Formula  Space group  Case  Functional  Remark  Result
tetragonal LiHoTe2  I41/amd  Te on the Ho site  ML-HSE06  further charges may be stable; 4f levels left out  charge-state transition level (1+/0) referenced to the VBM 0.57 eV
cubic lead(IV) sulfide  Pa-3  (100)-oriented surface, from the bulk band edges  ML-r2SCAN+rVV10  -  ionization potential 4.26 eV
CeTaO4  P21/c  -  ML-HSE06  -  estimated VBM–CBM gap 2.92 eV
monoclinic Rb2K2RuO4  C2/m  -  ML-r2SCAN  -  CBM effective mass 15.8 mₑ
BeTe(110)–Ir2Si interface  -  -  ML-r2SCAN with HSE06 band edges  this method failed a lab check  n-type Schottky barrier height 1.73 eV
monoclinic Se2S  C2  interstitial H  an ML model of the study of a defect (r2SCAN+rVV10, against HSE06's band edges)  further charges may be stable  defect formation enthalpy at mid-gap E_F under the growth conditions most favourable to the defect 1.49 eV
tetragonal Ag2Sb4Se3S4  I-42d  substitutional O impurity at the Sb site  ML-r2SCAN+rVV10 with HSE06 band edges  further charges may be stable  charge-state transition level (1+/0) referenced to the VBM 0.41 eV
AlGa3N4  Cm  -  ML-r2SCANh  -  static dielectric constant 9.1
CaBi2SiO6  Cc  -  ML-r2SCAN  -  bulk modulus B_0 60 GPa
triclinic BeHg3Se4  P-1  -  ML-r2SCAN+rVV10  -  shear modulus of elasticity 16.8 GPa
hexagonal Mn2AlSiPt4Rh4  P-62m  -  ML-r2SCAN  -  heat of formation -0.62 eV per atom
orthorhombic NbMo2Si6  C222  -  ML-r2SCAN  -  unscreened plasma frequency 2.59 eV
triclinic scandium oxide  P-1  (011)-oriented surface, from the bulk band edges  ML-HSE06  -  ionization potential 7.42 eV
tetragonal ordered Mg0.5Zn0.5Se  P-4m2  substitutional In impurity at the Mg site  ML-DD-RSH-CAM  further charges may be stable  charge-state transition level (1+/0) referenced to the VBM 3.48 eV
RbScO2  Pbca  -  ML-r2SCAN  -  heat of formation -2.92 eV per atom
3C-SiC(110)–RuGa interface  -  -  ML-r2SCAN with HSE06 band edges  this method failed a lab check  n-type Schottky barrier height 0.75 eV